Estimated by a model fitted to DFT

Task: estimate the ML-r2SCAN+rVV10 result for Pt(111) (Fm-3m) on top of YSi2(101) (I4_1/amd).
Answer: work of separation 4.22 J m⁻²

Task: estimate the ML-r2SCAN+rVV10 result for PtTe2(0001) (P-3m1) on top of MoP(10-11) (P-6m2).
Answer: work of separation 1.53 J m⁻²

Task: estimate the ML-r2SCAN+rVV10 result for RuO2(100) (P4_2/mnm) on top of Mo3Ga(110) (Pm-3n).
Answer: work of separation 4.27 J m⁻²

Q: What does ML-r2SCAN+rVV10 give for Mo2B(001) (I4/mcm) on top of PtSn(10-10) (P6_3/mmc)?
A: The work of separation is 2.97 J m⁻².

Q: What does ML-r2SCAN+rVV10 give for Fe4N(111) (Pm-3m) on top of PtTe2(0001) (P-3m1)?
A: The work of separation is 1.9 J m⁻².

Q: What does ML-r2SCAN+rVV10 give for Ni(111) (Fm-3m) on top of Cu2HgSiTe4(001) (I-42m) (remark: this method failed a lab check: work of separation)?
A: The work of separation is 1.74 J m⁻².

Task: estimate the ML-r2SCAN+rVV10 result for Ag2GeO3(010) (P2_12_12_1) on top of SiO2(10-10) (P3_221).
Answer: work of separation 2.3 J m⁻²

Task: estimate the ML-r2SCAN+rVV10 result for NdZn(110) (Pm-3m) on top of KCl(110) (Fm-3m) (remark: this method failed a lab check: work of separation).
Answer: work of separation 0.52 J m⁻²

Q: What does ML-r2SCAN+rVV10 give for the TaB(101)–Re(0001) interface (remark: this method has passed no lab check, and failed one on pairs that react)?
A: The work of separation is 5.22 J m⁻².

Task: estimate the ML-r2SCAN+rVV10 result for PdAs2(100) (Pa-3) on top of Cu2GeTe3(010) (Imm2).
Answer: work of separation 0.76 J m⁻²

Task: estimate the ML-r2SCAN+rVV10 result for Pd3Sn(100) (Pm-3m) on top of ZrSi2(010) (Cmcm).
Answer: work of separation 4.36 J m⁻²

Task: estimate the ML-r2SCAN+rVV10 result for the Pd2Si(11−21)–Re(0001) interface (remark: this method has passed no lab check, and failed one on pairs that react).
Answer: work of separation 4.16 J m⁻²

Task: estimate the ML-r2SCAN+rVV10 result for LiZnN(110) (F-43m) on top of CuI(110) (F-43m).
Answer: work of separation 0.89 J m⁻²

Q: What does ML-r2SCAN+rVV10 give for P6/mmm ZrB2(0001) on P63/mmc Ti3SiC2(0001)?
A: The work of separation is 8.65 J m⁻².

Q: What does ML-r2SCAN+rVV10 give for TaSi2(0001) (P6_422) on top of IrGe4(0001) (P3_121)?
A: The work of separation is 3.01 J m⁻².

Task: estimate the ML-r2SCAN+rVV10 result for PrH2(110) (Fm-3m) on top of CuInS2(110) (I-42d) (remark: this method failed a lab check: work of separation).
Answer: work of separation 1.67 J m⁻²